Surrogate-model predictions

When the Ti-on-W substitution and one C atom in an interstitial position side by side in tungstenite (WS2) [P63/mmc] is calculated with ML-estimated HSE06, the Fermi-level-dependent binding energy at mid-gap is 2.25 eV. When a single In atom replacing Hf and La substituting for Hf side by side in HfO2 [Pca21] is calculated with surrogate HSE06, the binding energy (positive if they attract) (In_Hf(+1) + La_Hf(+1) → In_Hf–La_Hf(+2)) is 0.75 eV. When Li at an interstitial site paired with the C_O substitutional defect at nearest-neighbour distance in α-quartz SiO2 is calculated with surrogate HSE06, the neutral complex dissociation energy is 4.11 eV. When the Ga_Y-Zr_Y pair in cubic Y2O3 [Ia-3] is calculated with ML-estimated HSE06, the binding energy of the pair in charge state +1 is 0.23 eV. When the first-neighbour pair formed by interstitial Cu and Zn substituting for Ga in monoclinic Ga2O3 is calculated with ML-HSE06, the binding energy (positive if they attract) (Zn_Ga(0) + Cu_i(+2) → Zn_Ga–Cu_i(+2)) is 0.59 eV. We ran estimated HSE06 on the F_As-Te_As pair in zinc-blende GaAs and found that its binding energy of the complex formed via F_As(0) + Te_As(+1) → F_As–Te_As(+1) is 0.59 eV. When an extra, interstitial K atom beside interstitial H in wurtzite AlN is calculated with surrogate HSE06, the energy released by the reaction H_i(+1) + K_i(+1) → H_i–K_i(+2) is -0.22 eV. When the nearest-neighbour pair of Ca at a site normally held by Zn and a single Ca atom replacing In in InGaZnO4 [P2/m] (an ordered alloy) is calculated with estimated HSE06, the binding energy (positive if they attract) (Fermi level at mid-gap) is 0.01 eV.